ML-r2SCAN meta-GGA predicts that monoclinic Y2NiHfO6(1 1 1) surface in P2_1/c (from the bulk band edges) has an ionisation energy of 6.31 eV.

ML-HSE06 hybrid DFT predicts that the Hg self-interstitial in cubic ordered Hg0.75Zn0.25Te in P-43m (remark: further charges may be stable) has a charge-state transition level (0/+) referenced to the VBM of 0.51 eV.

ML-r2SCAN meta-GGA gives orthorhombic Fe2GaIn2(0 0 1) surface in Cmmm a workfunction of 4.32 eV.

ML-r²SCAN+rVV10 predicts that the Pd (001)–PtCoO2 (01−12) interface (remark: this method failed a lab check) has an ideal work of separation (W_sep) of 2.38 J/m2.

ML-r²SCAN+U+rVV10 predicts that trigonal RbCrW2O8 in P-3m1 has an effective mass (holes) of 4.6 mₑ.

ML-r2SCAN meta-GGA gives tetragonal ScCo2RhC in P4/mmm a ρ(300 K) of 27.7 uOhm cm.

ML-r2SCAN meta-GGA gives one magnesium and one nickel atom with their lattice sites swapped in orthorhombic Y2MgNi2 in Cmmm (charge: 0) a close anti-site pair energy of 1.06 eV.

ML-r2SCAN meta-GGA predicts that amorphous Sr59As41 oxynitride with 24% N (remark: a learned potential made the glass) has a formation energy per atom of -2.27 eV atom⁻¹.